Estimated by a model fitted to DFT

rhombohedral RbDyO2 (10-14)/tetragonal Bi2O2Se (101) interface / estimated r2SCAN+rVV10 / work of separation W_sep: 0.75 J m⁻²
cubic LaNi2 (111)/cubic Xe (100) interface / estimated r2SCAN+rVV10 (remark: this method failed a lab check: work of separation) / work of separation W_sep: 0.17 J m⁻²
monoclinic TaAs2 (20-1)/tetragonal Nb4O5 (101) interface / estimated r2SCAN+rVV10 / work of separation W_sep: 1.78 J m⁻²
hexagonal InN (11-20)/cation-ordered rock-salt Li3NbO4 (100) interface / estimated r2SCAN+rVV10 / work of separation W_sep: 0.83 J m⁻²
P6/mmm LaCu2(10-10) on Ibam Ba2ZnBi2(110) / estimated r2SCAN+rVV10 (remark: this method failed a lab check: work of separation) / work of separation W_sep: 1.02 J m⁻²
Fm-3m VN(100) on P42/mnm GeO2(100) / estimated r2SCAN+rVV10 (remark: this method failed a lab check: work of separation) / work of separation W_sep: 1.26 J m⁻²
Pm-3m YMg(110) on P42/mnm SnO2(100) / estimated r2SCAN+rVV10 (remark: this method failed a lab check: work of separation) / work of separation W_sep: 4.92 J m⁻²
bcc Nb (110)/orthorhombic Al4CO4 (010) interface / estimated r2SCAN+rVV10 (remark: this method failed a lab check: work of separation) / work of separation W_sep: 1.75 J m⁻²
Ir (111) coating on PtSi (210) (MnP type) / estimated r2SCAN+rVV10 (remark: this method has passed no lab check, and failed one on pairs that react) / work of separation W_sep: 3.61 J m⁻²
Ca (001) coating on TaC (001) (rock salt type) / estimated r2SCAN+rVV10 (remark: this method has passed no lab check, and failed one on pairs that react) / work of separation W_sep: 1.52 J m⁻²
β′-TaRu (101)/zinc-blende AlSb (110) interface / estimated r2SCAN+rVV10 (remark: this method failed a lab check: work of separation) / work of separation W_sep: 2.38 J m⁻²
CsCl-type HoHg (111)/cubic CoSi2 (111) interface / estimated r2SCAN+rVV10 / work of separation W_sep: 2.8 J m⁻²